compound, symmetry, method, result
Ce5O(PO4)3(0001), P63/m, ML-RPBE, adsorption energy of N by RPBE 0.63 eV
Ni(BrO3)2, P21/c, ML-r2SCAN+U+rVV10, shear modulus 23.5 GPa